Estimates, from a fitted model

# ML-estimated Debye temperature [K]
Sn₀.₈₅Fe₀.₁₅S₁.₉₂₅ | 255
Zr₂SiC | 531
Mg₃Sb₁.₄₁₇₉V₀.₀₇₄₆Bi₀.₄₉₇₅Te₀.₀₁ | 202
cubic GdMn₃Ge (#198) | 345
LuSeCl | 192
LaFe | 187
ErGaAg | 269
Zn₂P₃C | 360
TiIrSi | 372
ZnSb₄H₆C₆ | 200
Pt₂Ni₀.₆Fe₀.₄ | 279
Ca₀.₉₄Ba₀.₀₆Cu₁.₈₆P₂ | 344
Ni₆Mo₆Re | 456
CrGa₂ | 330
EuCu₄Si₈ | 428
GdSnH | 284
ErPt | 210
Ta₀.₈₈Hf₀.₁₂ | 242
Re₀.₉Ni₀.₁ | 401
Na2Mn2W3N6 | 397
LuPdGa₄ | 275
Ca₀.₂Ce₀.₈Ga₂Sn₂ | 231
LaCe₂Bi₄Pd₃ | 192
Lu₂O | 281